Estimates, from a fitted model

The ML-estimated band-gap energy of Zn4GaTlSe6 is on the order of 1.42 electron-volts.
The ML-estimated band-gap energy of FeS₃Sn is on the order of 0.94 electron-volts.
The ML-estimated band-gap energy of Nb₃ScSe₆ is on the order of 0.06 electron-volts.
The ML-estimated band-gap energy of Ag₆BrO₅P is on the order of 2.62 electron-volts.
The ML-estimated band-gap energy of ZnMo₀.₃W₀.₇O₄ is on the order of 3.15 electron-volts.
The ML-estimated band-gap energy of Ga₂O₄V is on the order of 0.73 electron-volts.
The ML-estimated band-gap energy of Sr4Pt0.7Ir0.3Zr3O12 is on the order of 2.08 electron-volts.
The ML-estimated band-gap energy of Li₀.₄₉Zn₀.₅Ge₁.₅Ga₀.₅₁N₃ is on the order of 3.73 electron-volts.